Estimates, from a fitted model

For each compound: ML-estimated hardness H [GPa]; ML-estimated melting temperature T_m [K]; ML-estimated bulk modulus [GPa]; ML-estimated volume per atom [Å³]
Co1.3Cr0.7FeGe (cobalt chromium iron germanide) (Fm-3m), 6.6 1500 192 11.8
Ca0.75Cu0.25Bi2O4 (calcium copper bismuth oxide), 3.4 1300 60 15.7
MoS1.99Te0.01, 5.5 1600 54 17.7
Nd0.92Y0.08Rh3B (neodymium yttrium rhodium boride), 4.9 1800 168 14.9
Ni5SiB2, 11 1500 223 9.6
Mg2CuS3 (magnesium copper sulfide) (Pnma), 2.5 1400 72 18.4
P-3m1 Sb0.1752Bi2.7448Pb0.02Te1.01Se1.73S0.32, 0.9 880 41.9 30
Sn0.95B0.05O2, 12 2000 212 11.7
LuSi (lutetium silicide), 7.0 2100 107 19.8
Nb0.8829Ta0.0981B2 (niobium tantalum boride) (P6/mmm), 24 3300 301 9.0
WTe0.18Al2.82, 6.8 1800 141 16.0
Ni2B4Mo0.9W0.1, 15 1900 266 8.5
DyMgCuSe3 (dysprosium magnesium copper selenide), 2.3 1400 55 22
YSb2 (yttrium antimonide) (P6/mmm), 2.9 1500 61 27
TaRh2Si2 (tantalum rhodium silicide), 10 2000 229 14.1
Li2SrGe (lithium strontium germanide), 2.3 1200 34.3 22
Ti0.96Cr0.04C, 31 3200 242 10.5
CaTaB4 (calcium tantalum boride), 21 2600 204 10.5
Sm2OCl4, 1.9 1200 51 22
Pm-3m SnSiPt3, 6.2 1400 185 16.4
Ni0.9Co0.1Sb0.77Gd0.18Bi0.05S, 4.9 1300 97 17.8
Nb0.02Mo0.98C0.86 (niobium molybdenum carbide), 21 2700 336 10.7
Ti2Pt, 6.4 1900 187 15.9
Ti0.87Nb0.13C (titanium niobium carbide), 31 3200 249 10.6